Properties predicted by machine learning for materials that may not exist.

When KMgFe(VS4)2 (P21/c, No. 14) is calculated with ML-r2SCAN+U, the hole mass is 5 m_e.